Estimates, from a fitted model

ML-estimated bulk modulus B [GPa]
barium cadmium silicide (BaCd₃Si₂) 51
niobium phosphide (Nb₀.₄₉P₀.₅₁) 207
triclinic niobium rhenium oxide (NbReO₄) (P-1) 219
Fe₃P₀.₄₃S₀.₅₇ 149
H2PtC2O6 23.2
Ti₂Ni₁₇ intermetallic 195
Rh2.04Mn1.85Sb0.15 162
SrSe₂S₅ 21.4
calcium gadolinium zinc oxide (CaGd₂ZnO₅) 131
Au3Ta2 (Cmcm) 200
Li3BSe3 17.6
lanthanum platinum oxide (La₂Pt₂O₇) 175
Si₀.₈V₀.₂O₂ 61
cadmium magnesium nitride (Cd₂MgN₂) 112
PAg 65
ytterbium zirconium oxide (Yb₂Zr₂O₇) 182